Estimates for ideal, clean interfaces

At the surrogate r²SCAN+rVV10 level, a LaZn(110)/Tl(10-11) stack shows an interface separation energy of 1.36 J/m2.
According to surrogate r²SCAN+rVV10, a BaZnOS(010)/B<sub>6</sub>As(01-12) stack has an interface separation energy of 1.01 J/m2.
At the surrogate r²SCAN+rVV10 level, a Ba<sub>3</sub>In<sub>2</sub>O<sub>6</sub>(001)/PbSe(100) stack shows an interface separation energy of 1.15 J/m2.
At the surrogate r²SCAN+rVV10 level, a Ni<sub>3</sub>B(010)/HgF<sub>2</sub>(111) stack (remark: this method failed a lab check: work of separation) shows an interface separation energy of 2.26 J/m2.